Surrogate-model predictions

{"formula": "4H-SiC", "case": "+1 state of Sc on interstitial sites", "xc": "estimated r2SCAN", "energy barrier for diffusion (excluding formation) [eV]": 2.48}
{"formula": "GaAs", "sg": "F-43m", "case": "+2 state of diffusing W interstitials, zinc-blende", "xc": "estimated r2SCAN", "migration barrier [eV]": 1.18}
{"formula": "cadmium telluride", "sg": "F-43m", "case": "vanadium diffusing interstitially, zinc-blende, charge state +1", "xc": "ML-estimated r2SCAN", "migration barrier [eV]": 0.71}
{"formula": "fcc Au", "case": "vacancy-assisted Ba on Au sites (with V_Au)", "xc": "ML-estimated r2SCAN", "activation energy for migration [eV]": 1.26}
{"formula": "GaP", "case": "interstitially diffusing Ru, q = +1, zinc-blende", "xc": "ML-estimated r2SCAN", "diffusion barrier [eV]": 0.82}
{"formula": "Ge", "sg": "Fd-3m", "case": "0 state of interstitially diffusing Nb, diamond-cubic", "xc": "ML-estimated HSE06", "kinetic barrier to long-range diffusion [eV]": 1.65}
{"formula": "Sc2O3", "sg": "Ia-3", "case": "arsenic migration by the vacancy mechanism, bixbyite, on O's site, paired with a vacancy of O, charge +1", "xc": "ML-predicted HSE06", "migration barrier [eV]": 2.24}
{"formula": "bulk 2H-WSe2", "case": "interstitially diffusing Ni carrying total charge +2", "xc": "ML-predicted r2SCAN", "activation energy for migration [eV]": 1.13}